Surrogate-model predictions

According to ML-r2SCAN+rVV10, a Mo(110)/AgInO2(01-12) junction (remark: this method failed a lab check: work of separation) has a W_sep of 2.37 J/m2.
At the ML-r2SCAN+rVV10 level, Fm-3m Au(110) on Fd-3m ZnAl2O4(110) (remark: this method failed a lab check: work of separation) shows a W_sep of 0.93 J/m2.
At the ML-r2SCAN+rVV10 level, a PdTe(0001)/SrMg(100) junction shows a W_sep of 2.65 J/m2.
According to ML-r2SCAN+rVV10, a MgAu(110)/CoSi(110) junction has a W_sep of 2.37 J/m2.
At the ML-r2SCAN+rVV10 level, an AlB2-type YSi2(11-20)/TbPO4(100) junction (remark: this method failed a lab check: work of separation) shows a W_sep of 0.69 J/m2.
According to ML-r2SCAN+rVV10, R-3 NaBiO3(0001) on P-3m1 BaMg2Sb2(0001) has a W_sep of 1.37 J/m2.
According to ML-r2SCAN+rVV10, Cmc21 MoP2(021) on P-3m1 ZrSe2(0001) (remark: this method failed a lab check: work of separation) has a W_sep of 0.44 J/m2.
According to ML-r2SCAN+rVV10, a Mo2N(001)/YPd3(111) junction has a W_sep of 2.89 J/m2.
At the ML-r2SCAN+rVV10 level, Fm-3m Au(111) on R-3m NaYS2(0001) (remark: this method failed a lab check: work of separation) shows a W_sep of 0.51 J/m2.
According to ML-r2SCAN+rVV10, a VIr3(110)/TiO2(101) (I41/amd) junction (remark: this method failed a lab check: work of separation) has a W_sep of 2.15 J/m2.
According to ML-r2SCAN+rVV10, a ThGe(100)/SrGa4(103) junction has a W_sep of 1.51 J/m2.
According to ML-r2SCAN+rVV10, Pnma IrSi(010) on Fm-3m TiC(100) has a W_sep of 2.74 J/m2.
At the ML-r2SCAN+rVV10 level, a Bi2Se3(0001)/SrV2O6(100) junction shows a W_sep of 0.17 J/m2.
At the ML-r2SCAN+rVV10 level, a Rb2P3(111)/BaS(100) junction shows a W_sep of 0.35 J/m2.
At the ML-r2SCAN+rVV10 level, a Sc5Ge3(10-10)/Bi2O2Te(103) junction (remark: this method failed a lab check: work of separation) shows a W_sep of 2.97 J/m2.
According to ML-r2SCAN+rVV10, a Pt2Si(101)/GaAs(110) junction (remark: this method failed a lab check: work of separation) has a W_sep of 1.5 J/m2.